Properties predicted by machine learning for real and hypothetical materials.

1. amorphous Se61Y22Ta17 oxynitride with 23% N: an ML model of a learned potential density 4.9 g/cm³
2. MgBi₄Te₂Se₁₁ in P2₁/c, No. 14: ML-r2SCAN+rVV10 mean electron effective mass 0.3 m_e
3. Ba₄As₂O in P2₁/m, No. 11: ML-r2SCAN+rVV10 estimated band gap 0.9 eV
4. BaSi₂GeO₇ in P4/mmm, No. 123: ML-r²SCAN electronic permittivity 3.0
5. Hf2Ir6B in Fm-3m, (111) surface: ML-PBEsol work function 5.3 eV
6. Cu(HSO₄)₂ in P1̄, No. 2: ML-r2SCAN+U and HSE06 static dielectric constant 4.9
7. 1L α-In₂Se₃ (octahedral In down) contacted by Y(0001): ML-r2SCAN+rVV10 unrelaxed work of separation 6.1 J/m²
8. antifluorite K₂Te(110) on top of cubic Si(110): ML-r2SCAN+rVV10 with HSE06 band edges valence offset (film less substrate) -1.5 eV
9. glassy Ge–Si–Sb–Te (27 at.% Ge, 6 at.% Si, 22 at.% Sb and 45 at.% Te): ML-r2SCAN+rVV10 (remark: a learned potential made the glass) formation energy 0.1 eV/atom
10. CeC in Cmcm, (011) surface: ML-r²SCAN work function 2.4 eV
11. a-SiO₂/(Ca,Eu)Ox/a-HfO₂ (Ca:Eu = 75:25 in the interlayer): ML-r²SCAN (remark: a learned potential made the glass; this method failed a lab check; the HfO2 is largely crystalline) threshold shift -0.77 V
12. Sc₂MoO₆ in C2/c, No. 15: ML-HSE06 estimated band gap 3.5 eV
13. glassy zinc lanthanum oxide (La/(Zn+La) = 0.37): ML-r2SCAN+rVV10 (remark: a learned potential made the glass) Young's modulus 79 GPa
14. I4/mcm Mo5Ge3(101) on Pmc21 InGaN2(010) [wurtzite (10-10)]: ML-r2SCAN+rVV10 with HSE06 band edges (remark: this method failed a lab check) electron barrier -0.1 eV
15. Ge₀.₅₉₃₇₅Si₀.₄₀₆₂₅–Ge heterointerface on Ge(001): ML-HSE06 + spin-orbit coupling (remark: this method failed a lab check) hole barrier from the first layer into the second -0.2 eV
16. 1L h-BN contacted by TaC(100): ML-r2SCAN+rVV10 unrelaxed work of separation 0.4 J/m²
17. P-3m1 Rb2PtC2(10-10) on C2/m AlNbO4(001): ML-r2SCAN+rVV10 (remark: this method failed a lab check) work of separation 0.3 J/m²
18. amorphous La₀.₈Sm₀.₂O₁.₅/GaN: ML-r2SCAN with hybrid band edges (remark: a learned potential made the glass; this method failed a lab check; 4f levels left out) electron barrier 1.6 eV
19. Hf₂Ir₂GaBi in I4̄2d, No. 122: ML-r²SCAN hole mass 0.7 m_e
20. Bi₂NbTe₄ in C2/m, No. 12: ML-r2SCAN+rVV10 formation energy -0.3 eV/atom
21. ZrO2-terminated BaZrO₃(001) with a Mo(110) overlayer: ML-r2SCAN+rVV10 with HSE06 band edges electron barrier 1.1 eV
22. Sc₃FeSi₃RuC₈ in P3, No. 143: ML-r²SCAN estimated band gap 0.0 eV
23. Sc₂IrAu in P4/mmm, No. 123: ML-r²SCAN formation energy -1.0 eV/atom
24. La in the Pd matrix (T = 650 K): ML-r²SCAN free energy of segregation to grain boundaries -0.9 eV
25. orthorhombic Ag₂SO₄(111) on top of cubic KCl(100): ML-r2SCAN+rVV10 with HSE06 band edges valence offset (film less substrate) 1.6 eV
26. MgBO2F in Cmc21, neutral O vacancy, O-rich: ML-r²SCAN formation energy 6.5 eV
27. Cs2NaScF6 in Fm-3m, (111) surface: ML-r²SCAN ionization energy 6.7 eV
28. YLa2 in P6222: ML-r2SCAN, quasi-harmonic to first order mean linear thermal expansion at 300 K by r2SCAN 11 10⁻⁶/K
29. InSbO₃ in R3̄, No. 148, V_In[0], In-rich chemical potentials: ML-r²SCAN formation energy 6.8 eV
30. Eu3SO2 in I41/amd: ML-r²SCAN shear modulus 43 GPa
31. AlPO₄ in P2₁2₁2, No. 18, (101) surface: ML-r2SCAN+U ionization energy 7.8 eV
32. tetragonal FePt(101)/rock-salt NaI(110) interface: ML-r2SCAN+rVV10 with HSE06 band edges (remark: this method failed a lab check) electron barrier 1.8 eV